a-Nb₀.₅Si₀.₅O₁.₆₄N₀.₄₁/4H-SiC insulator-semiconductor interface | ML-r2SCAN with hybrid band edges (remark: a learned potential made the glass; this method failed a lab check) | electron barrier 0.18 eV
a-Ti₀.₈Nb₀.₂O₂.₁/InGaP₂ insulator-semiconductor interface | ML-r2SCAN with hybrid band edges (remark: a learned potential made the glass; this method failed a lab check) | electron barrier 0.62 eV
a-Ta₀.₉Hf₀.₁O₂.₄₅/ML WS₂ insulator-semiconductor interface | ML-r2SCAN with hybrid band edges (remark: a learned potential made the glass; this method failed a lab check) | electron barrier 0.72 eV
a-Al₀.₇Sn₀.₃O₁.₂N₀.₃/Ge insulator-semiconductor interface | ML-r2SCAN with hybrid band edges (remark: a learned potential made the glass; this method failed a lab check) | electron barrier 0.82 eV
amorphous B0.8Sc0.2O1.5 on GaP | ML-r2SCAN with hybrid band edges (remark: a learned potential made the glass; this method failed a lab check) | electron barrier 3.12 eV
a-Ca₀.₆Sr₀.₄O₁.₆N₀.₄/4H-SiC insulator-semiconductor interface | ML-r2SCAN with hybrid band edges (remark: a learned potential made the glass; this method failed a lab check) | electron barrier -0.56 eV
a-Ge₀.₈Ga₀.₂O₁.₉/InAlAs₂ insulator-semiconductor interface | ML-r2SCAN with hybrid band edges (remark: a learned potential made the glass; this method failed a lab check) | electron barrier 0.44 eV
a-Zr₀.₇La₀.₃O₁.₈₅/GaN insulator-semiconductor interface | ML-r2SCAN with hybrid band edges (remark: a learned potential made the glass; this method failed a lab check) | electron barrier 1.54 eV